trigonal La2O3 (0001)/B6O (0001) interface; ML-r2SCAN+rVV10 with HSE06 band edges; valence offset (film less substrate): -0.80 eV
VNiRu2 [P4/mmm, tetragonal]; ML-r2SCAN meta-GGA; plasma frequency: 5.89 eV
SrTa2N4 [Fd-3m, cubic], (111)-oriented surface, from the bulk band edges; ML-HSE06 hybrid DFT; ionization potential: 2.42 eV
Zr3Pa3In2 [Cmcm]; ML-r2SCAN meta-GGA; bulk modulus: 90 GPa
amorphous Ga15As17Sb25Te18Se25 (at.%); ML-r2SCAN+D3 (remark: a learned potential made the glass); estimated gap without tail states: 1.26 eV
crystalline WSiN2 on top of a-Al2O3; ML-r2SCAN meta-GGA (remark: a learned potential made the glass); unrelaxed work of separation: 1.90 J/m²
Mo3Fe3C [Fd-3m, cubic], (111)-oriented surface; ML-r2SCAN meta-GGA; surface energy: 2.62 J/m2
amorphous B31Al28K22Si19 oxide; ML-r2SCAN meta-GGA (remark: a learned potential made the glass); static dielectric constant: 5.48